| Crystal | Space group | Case | Method | Result |
|---|---|---|---|---|
| ZrRuPdAu | Cm | - | ML-r²SCAN | reflectivity at the dip 52.4 % |
| Y3Pt12Bi | P4/mmm | - | ML-r²SCAN | dip position in the reflection spectrum 684 nm |
| KEuCr2O8 | P-3m1 | - | ML-r2SCAN shifted to the HSE06 gap | Abbe number Vd 17.6 |
| Li13In3 | Fd-3m | - | ML-r²SCAN | net magnetic moment μ 0.000 μB per atom |
| La2MgMnO6 | R-3 | - | ML-r2SCAN+U and HSE06 | ionic dielectric constant 20.3 |
| BiCuNO4 | I-4 | - | ML-r²SCAN | splitting between the top valence band and the next same-spin band 0.486 eV |
| RaAlGeF | P4/nmm | - | ML-r²SCAN | width of the widest forbidden frequency range between phonon bands 17 1/cm |
| NiRu2B2 | P4/mbm | - | ML-r²SCAN | total density of states (TDOS) at EF 0.64 per eV per atom |
| ZrRhGa5 | P4/mmm | - | ML-r²SCAN | dielectric loss factor ε″ at 633 nm wavelength 18.8 |
| Sc7MnTlBr15 | Pc | neutral Sc vacancy, Sc-rich | ML-r2SCAN+rVV10 | unrelaxed defect formation energy 2.40 eV |
| MgAu2Cu | P-6 | - | ML-r²SCAN | average interband dielectric loss factor ε″ over the 800–2500 nm band 34.1 |
| K2Pd3S4 | Fddd | T/K = 300 | ML-r2SCAN+rVV10 | 100 × κC/(κP + κC) 10.7 |
| Ti9Ge5C3 | P63mc | - | ML-r²SCAN | vl 7.27 km s⁻¹ |
| Ce5Al4Br4 | I4/mcm | - | ML-r2SCAN+rVV10 | E-modulus 73 GPa |
| Sr2Cu2CrAlO7 | Ima2 | - | ML-r2SCAN+U | highest spin moment in any atom-centred sphere 2.29 μ_B |
| lithium vanadium oxyfluoride | Cmcm | - | ML-r2SCAN+U | electron effective mass along c 4.7 m0 |